{"compound": "Al2Ge3Y2", "space_group": "C2/m, No. 12", "method": "ML-r2SCAN", "ε″ (interband, 0.5 eV)": 31.5}
{"compound": "Ti2Fe3Mg", "space_group": "P63/mmc", "method": "ML-r2SCAN", "ε″ (interband, 0.5 eV)": 68}